Estimates for ideal, clean interfaces

When HfRu(110)/Pt(100) is calculated with ML-r2SCAN+rVV10, the interface separation energy is 5.38 J/m^2.

When Cu3Au(111) on top of Mo-terminated Mo3Si(001) (A15 structure) is calculated with ML-r2SCAN+rVV10 (remark: this method has passed no lab check, and failed one on pairs that react), the work of interfacial separation per unit area is 3.27 J/m^2.

We ran ML-r2SCAN+rVV10 on Pnnm CrB4(101) on Pm-3m MgAu(111) and found that its interface separation energy is 2.06 J/m^2.

When Nd(0001)/YB6(111) is calculated with ML-r2SCAN+rVV10, the interface separation energy is 2.28 J/m^2.

We ran ML-r2SCAN+rVV10 on P3121 AlPO4(0001) on P312 SrGeTeO6(0001) and found that its interface separation energy is 1.96 J/m^2.

When Cr(110)/ScN(100) is calculated with ML-r2SCAN+rVV10 (remark: this method failed a lab check: work of separation), the interface separation energy is 2.13 J/m^2.

When ZrMo2(110)/cubic LaAlO3(110) is calculated with ML-r2SCAN+rVV10 (remark: this method failed a lab check: work of separation), the interface separation energy is 2.45 J/m^2.

We ran ML-r2SCAN+rVV10 on MoSe2(0001)/SrAgP(0001) and found that its interface separation energy is 0.71 J/m^2.

We ran ML-r2SCAN+rVV10 on Ac(100)/Ti3AlC2(0001) and found that its interface separation energy is 2.31 J/m^2.

When Fm-3m PtIn2(110) on Fd-3m La2Zr2O7(110) is calculated with ML-r2SCAN+rVV10 (remark: this method failed a lab check: work of separation), the interface separation energy is 0.61 J/m^2.

We ran ML-r2SCAN+rVV10 on Rh2P(111)/Sr(10-11) and found that its interface separation energy is 2.14 J/m^2.

We ran ML-r2SCAN+rVV10 on Pt2Ge3(100)/Mo2C(101) and found that its interface separation energy is 3.87 J/m^2.